Estimated by a model fitted to DFT

* rutile SnO2 in P42/mnm, C on O's site next to La on Sn's site: estimated HSE06 binding energy (positive if they attract) (C_O(+6) + La_Sn(-1) → C_O–La_Sn(+5)) 3.68 eV
* HfO2 in P21/c, migration of interstitial barium, monoclinic, charge +2: ML-predicted r2SCAN migration enthalpy 2.2 eV
* beta-Ga2O3 in C2/m, complex of As in place of one O atom and S on the O site: ML-predicted HSE06 pair binding energy (As_O(+1) + S_O(0) → As_O–S_O(+1)) 0.82 eV
* theta-Al2O3, N replacing an O atom paired with S on the O site: estimated HSE06 equilibrium binding energy at the valence band's top 0.29 eV
* zinc-blende ZnSe, Hf on interstitial sites in charge state +4: ML-estimated r2SCAN kinetic barrier to long-range diffusion 1.77 eV
* hafnon, HfSiO4, Lu_Hf substitution paired with an extra, interstitial F atom: ML-HSE06 stabilization energy of the pair in Lu_Hf(-1) + F_i(+1) → Lu_Hf–F_i(0) 0.84 eV
* hexagonal La2O3, interstitial F atom as a nearest neighbour of the Be_i defect: surrogate HSE06 defect-pair binding energy for Be_i(+2) + F_i(-1) → Be_i–F_i(+1) 0.7 eV
* zinc-blende AlAs in F-43m, Mn in place of one Al atom next to substitutional Ti on the Al sublattice: estimated HSE06 (remark: shallow levels aren't counted) 0/-1 level relative to the VBM 1.28 eV
* GaP in F-43m, migration of interstitial I, zinc-blende, charge +1: ML-estimated r2SCAN rate-limiting migration barrier 1.25 eV
* silicon, 1NN complex of Se occupying one Si site with Sb at a site normally held by Si: ML-predicted HSE06 (remark: shallow levels aren't counted) distance of the +1/0 level below the conduction band 0.12 eV
* crystalline InGaZnO4, with Ga and Zn ordered in rows, nearest-neighbour pair of Lu at a site normally held by Ga and the Si_Ga substitutional defect: surrogate HSE06 binding energy (positive if they attract) (Fermi level at the valence band's top) 0.08 eV
* diamond-cubic Ge, Si on Ge's site next to Zn on Ge's site: surrogate HSE06 binding energy (positive if they attract) (between neutral defects) -0.05 eV